Within ML-r2SCAN+rVV10 with HSE06 band edges, LaCd(110) on a SrHfO3(010) substrate (remark: this method failed a lab check) is found to have a barrier height ΦBn of 1.06 eV.